Surrogate-model predictions

Q: What does ML-estimated HSE06 give for one Fe atom in an interstitial position and Si at a site normally held by N on neighbouring sites in α-GaN?
A: The binding energy (positive if they attract) (between neutral defects) is 2.32 eV.

Q: What does ML-predicted HSE06 give for a nearest-neighbor pair of S in place of one N atom and N on the Al site in wurtzite AlN?
A: The binding energy (positive if they attract) (N_Al(+2) + S_N(+1) → N_Al–S_N(+3)) is 0.03 eV.

Q: What does ML-predicted HSE06 give for the nearest-neighbour configuration of the Ag-on-Hf substitution and substitutional F on the O site in monoclinic HfO2?
A: The binding energy for E_F pinned at the host's own trapped hole's level is 0.14 eV.

Q: What does ML-predicted HSE06 give for a vacancy on the In site paired with an extra, interstitial Li atom in bixbyite In2O3?
A: The binding energy of the complex formed via v_In(-3) + Li_i(+1) → v_In–Li_i(-2) is 2.63 eV.

Q: What does surrogate HSE06 give for Au at a Si site next to a B_Si substitution in 3C-SiC in F-43m?
A: The binding energy with the Fermi level at the valence band's top is 0.58 eV.

Task: estimate the estimated HSE06 result for substitutional N on the O site as a nearest neighbour of a single Ag atom replacing Zr in Hf0.5Zr0.5O2 in hafnia's polar orthorhombic form, with Hf and Zr in alternate (001) planes.
Answer: charge-conserving binding energy for Ag_Zr(-3) + N_O(-1) → Ag_Zr–N_O(-4) -0.47 eV

Task: estimate the ML-HSE06 result for the Re_Al substitutional defect with the Se_O substitutional defect as its nearest neighbour in α-Al2O3.
Answer: binding energy with pair and constituents neutral 0.66 eV

Q: What does estimated HSE06 give for In on Ga's site next to Mo on Ga's site in beta-Ga2O3?
A: The binding energy with the Fermi level at the conduction band's bottom is 0 eV.

Task: estimate the surrogate HSE06 result for substitutional Pt on the Si site adjacent to Au occupying one Si site in silicon.
Answer: pair binding energy (Au_Si(-1) + Pt_Si(-1) → Au_Si–Pt_Si(-2)) 1.39 eV

Q: What does ML-predicted HSE06 give for Y in place of one Si atom paired with a K interstitial in low quartz (SiO2)?
A: The defect-pair binding energy for Y_Si(0) + K_i(+1) → Y_Si–K_i(+1) is 0.83 eV.

Task: estimate the surrogate HSE06 result for the H_i defect in the first coordination shell of a single Fe interstitial in zinc-blende GaAs.
Answer: reaction energy gain for Fe_i(0) + H_i(-1) → Fe_i–H_i(-1) 0.53 eV

Q: What does estimated HSE06 give for a silver atom occupying a germanium site next to silicon at an oxygen site in rutile GeO2 in P42/mnm?
A: The binding energy (positive if they attract) (Ag_Ge(-1) + Si_O(+6) → Ag_Ge–Si_O(+5)) is 5.42 eV.

Task: estimate the ML-HSE06 result for an extra, interstitial cobalt atom beside a titanium atom occupying a boron site in bulk hexagonal BN.
Answer: stabilization energy of the pair in Ti_B(0) + Co_i(+1) → Ti_B–Co_i(+1) 0.9 eV